Estimates for ideal, clean interfaces

Task: estimate the ML-r²SCAN+rVV10 result for the BaF2(111)/AlN(0001)A interface.
Answer: work of separation 1.02 J/m²

Task: estimate the ML-r²SCAN+rVV10 result for P63/mmc Dy(0001) on P42/mnm MgH2(100) (remark: this method failed a lab check: work of separation).
Answer: work of separation 1.55 J/m²

Q: What does ML-r²SCAN+rVV10 give for the Re(0001)/Tm(10-10) interface?
A: The work of separation is 3.74 J/m².

Task: estimate the ML-r²SCAN+rVV10 result for the Ag(100)/V3B4(001) interface.
Answer: work of separation 3.52 J/m²

Task: estimate the ML-r²SCAN+rVV10 result for the CoB(210)/TaN(10-11) (P-6m2) interface.
Answer: work of separation 4.42 J/m²

Q: What does ML-r²SCAN+rVV10 give for the SrTl(110)/Ca(100) interface?
A: The work of separation is 1.12 J/m².

Task: estimate the ML-r²SCAN+rVV10 result for Fm-3m Cu(100) on C2/c Ta6S(001).
Answer: work of separation 4.48 J/m²

Q: What does ML-r²SCAN+rVV10 give for the Ba2NF(10-14)/AlAs(110) interface?
A: The work of separation is 0.9 J/m².

Task: estimate the ML-r²SCAN+rVV10 result for P4/mmm CuAu(101) on R3m GeTe(11-20) (remark: this method failed a lab check: work of separation).
Answer: work of separation 1.39 J/m²

Task: estimate the ML-r²SCAN+rVV10 result for the NiSb2(110)/ThNi2(10-11) interface.
Answer: work of separation 2.65 J/m²

Task: estimate the ML-r²SCAN+rVV10 result for the YPt3(110)/Cr2AlC(10-10) interface.
Answer: work of separation 3.19 J/m²

Q: What does ML-r²SCAN+rVV10 give for the Zr5Si3(0001)/CoPt(100) interface?
A: The work of separation is 4.46 J/m².

Q: What does ML-r²SCAN+rVV10 give for I-42m Cu2CdSnS4(001) on P-43m Cu3TaSe4(110)?
A: The work of separation is 0.5 J/m².

Task: estimate the ML-r²SCAN+rVV10 result for the NbP(001)/TaRu(101) interface.
Answer: work of separation 4.27 J/m²

Q: What does ML-r²SCAN+rVV10 give for the interface between Ir(111) and Sb2O3(100) (valentinite structure) (remark: this method failed a lab check: a work of adhesion's change between two substrates)?
A: The work of separation is 0.77 J/m².

Q: What does ML-r²SCAN+rVV10 give for the CdZnTe2(100) [zincblende (110)]/KBr(100) interface?
A: The work of separation is 0.19 J/m².

Task: estimate the ML-r²SCAN+rVV10 result for I41md NbP(101) on P42/mnm ZnF2(100) (remark: this method failed a lab check: work of separation).
Answer: work of separation 1.41 J/m²

Q: What does ML-r²SCAN+rVV10 give for the FeNi(001)/NbGe2(0001) interface?
A: The work of separation is 3.73 J/m².

Q: What does ML-r²SCAN+rVV10 give for the Ca(110)/ScSe(100) interface?
A: The work of separation is 0.93 J/m².

Q: What does ML-r²SCAN+rVV10 give for I-42d CuAlSe2(110) on P63mc PbI2(0001)?
A: The work of separation is 0.2 J/m².

Q: What does ML-r²SCAN+rVV10 give for the Ni3S2(10-11)/Si3Ge(210) [diamond structure (310)] interface (remark: this method failed a lab check: work of separation)?
A: The work of separation is 1.46 J/m².

Q: What does ML-r²SCAN+rVV10 give for the interface between Pt(111) and SiO2(100) (rutile structure) (remark: this method failed a lab check: a work of adhesion's change between two substrates)?
A: The work of separation is 0.4 J/m².

Task: estimate the ML-r²SCAN+rVV10 result for the Rh2P(100)/LaRu2(100) interface.
Answer: work of separation 3.96 J/m²

Q: What does ML-r²SCAN+rVV10 give for the NbGa3(112)/TiSe(10-10) interface?
A: The work of separation is 1.51 J/m².

Task: estimate the ML-r²SCAN+rVV10 result for the Mo2GaC(0001)/Mo(110) interface.
Answer: work of separation 5.57 J/m²

Task: estimate the ML-r²SCAN+rVV10 result for the interface between Nb(110) and YAlO3(001) (orthorhombic perovskite structure) (remark: this method failed a lab check: a work of adhesion's change between two substrates).
Answer: work of separation 2.08 J/m²

Q: What does ML-r²SCAN+rVV10 give for the WP2(021)/CsAgO(110) interface (remark: this method failed a lab check: work of separation)?
A: The work of separation is 0.72 J/m².

Q: What does ML-r²SCAN+rVV10 give for the ZrH2(101)/Mo2GaC(10-12) interface?
A: The work of separation is 2.61 J/m².

Q: What does ML-r²SCAN+rVV10 give for the NiS(02-21)/SrGeTeO6(11-22) interface (remark: this method failed a lab check: work of separation)?
A: The work of separation is 0.68 J/m².

Task: estimate the ML-r²SCAN+rVV10 result for I4/mmm NbPd3(001) on Pnma SrSnO3(010) (remark: this method failed a lab check: work of separation).
Answer: work of separation 3.83 J/m²

Task: estimate the ML-r²SCAN+rVV10 result for Pbcn FeAl3Si2(110) on R-3m KLaTe2(0001) (remark: this method failed a lab check: work of separation).
Answer: work of separation 0.34 J/m²

Task: estimate the ML-r²SCAN+rVV10 result for the Ti2AlC(0001)/PbTe(110) interface (remark: this method failed a lab check: work of separation).
Answer: work of separation 2.07 J/m²